Q: What does ML-r2SCAN+rVV10 with HSE06 band edges give for NbSe₂/monolayer h-BN (remark: this method failed a lab check)?
A: The electron barrier height is 4.0 eV.

Task: estimate the ML-r2SCAN+rVV10 with HSE06 band edges result for TaS₂/monolayer WSe₂ (remark: this method failed a lab check).
Answer: electron barrier height 1.9 eV

Task: estimate the ML-r2SCAN+rVV10 with HSE06 band edges result for monolayer BiOI on PdBi2 (remark: this method failed a lab check).
Answer: electron barrier height -0.5 eV

Q: What does ML-r2SCAN+rVV10 with HSE06 band edges give for Cd (0001)/monolayer α-In₂Se₃ (tetrahedral In down) (remark: this method failed a lab check)?
A: The electron barrier height is 0.1 eV.

Q: What does ML-r2SCAN+rVV10 with HSE06 band edges give for CuZn (110)/monolayer PtSe₂ (remark: this method failed a lab check)?
A: The electron barrier height is 0.9 eV.

Task: estimate the ML-r2SCAN+rVV10 with HSE06 band edges result for IrTe₂/monolayer HfSe₂ (remark: this method failed a lab check).
Answer: electron barrier height 0.3 eV

Task: estimate the ML-r2SCAN+rVV10 with HSE06 band edges result for monolayer WSi2N4 on TaSe2 (remark: this method failed a lab check).
Answer: electron barrier height 2.3 eV

Q: What does ML-r2SCAN+rVV10 with HSE06 band edges give for Zn (101̄0)/monolayer GaS (remark: this method failed a lab check)?
A: The electron barrier height is 0.7 eV.

Q: What does ML-r2SCAN+rVV10 with HSE06 band edges give for Co (0001)/monolayer GeSe (remark: this method failed a lab check)?
A: The electron barrier height is 1.0 eV.

Q: What does ML-r2SCAN+rVV10 with HSE06 band edges give for Pt (111)/monolayer InSe (remark: this method failed a lab check)?
A: The electron barrier height is 0.7 eV.

Q: What does ML-r2SCAN+rVV10 with HSE06 band edges give for TiSe₂/monolayer PbI₂ (remark: this method failed a lab check)?
A: The electron barrier height is 1.3 eV.

Q: What does ML-r2SCAN+rVV10 with HSE06 band edges give for ZrSiS/monolayer BiOI (remark: this method failed a lab check)?
A: The electron barrier height is 0.0 eV.

Task: estimate the ML-r2SCAN+rVV10 with HSE06 band edges result for graphite/monolayer PdSe₂ (remark: this method failed a lab check).
Answer: electron barrier height 1.0 eV

Q: What does ML-r2SCAN+rVV10 with HSE06 band edges give for Co (0001)/monolayer α-In₂Se₃ (octahedral In down) (remark: this method failed a lab check)?
A: The electron barrier height is -0.3 eV.

Q: What does ML-r2SCAN+rVV10 with HSE06 band edges give for Os (0001)/monolayer GaTe (remark: this method failed a lab check)?
A: The electron barrier height is 0.7 eV.

Task: estimate the ML-r2SCAN+rVV10 with HSE06 band edges result for Cu (100)/monolayer GeSe (remark: this method failed a lab check).
Answer: electron barrier height 0.8 eV

Q: What does ML-r2SCAN+rVV10 with HSE06 band edges give for Rh (110)/monolayer WSSe (Se side down) (remark: this method failed a lab check)?
A: The electron barrier height is 1.1 eV.

Q: What does ML-r2SCAN+rVV10 with HSE06 band edges give for TaS₂/monolayer TiS₃ (remark: this method failed a lab check)?
A: The electron barrier height is 0.9 eV.

Q: What does ML-r2SCAN+rVV10 with HSE06 band edges give for VTe₂/monolayer PtSe₂ (remark: this method failed a lab check)?
A: The electron barrier height is 0.8 eV.

Q: What does ML-r2SCAN+rVV10 with HSE06 band edges give for HfSiS/monolayer MoSSe (Se side down) (remark: this method failed a lab check)?
A: The electron barrier height is 1.2 eV.

Q: What does ML-r2SCAN+rVV10 with HSE06 band edges give for Al (110)/monolayer TiS₃ (remark: this method failed a lab check)?
A: The electron barrier height is 0.1 eV.

Task: estimate the ML-r2SCAN+rVV10 with HSE06 band edges result for Cd (101̄0)/monolayer SnSe₂ (remark: this method failed a lab check).
Answer: electron barrier height 0.0 eV

Q: What does ML-r2SCAN+rVV10 with HSE06 band edges give for monolayer phosphorene on Pd(100) (remark: this method failed a lab check)?
A: The electron barrier height is 0.5 eV.

Task: estimate the ML-r2SCAN+rVV10 with HSE06 band edges result for IrO₂ (110)/monolayer SnO (remark: this method failed a lab check).
Answer: electron barrier height 2.2 eV